# Output of a DFT surrogate for possibly hypothetical materials

| Compound | Symmetry | Functional | Spin-splitting parameter α of the conduction band [eV Å] |
|---|---|---|---|
| AgAuSiSe3 | No. 14 | ML-r2SCAN+SOC | 0.0000 |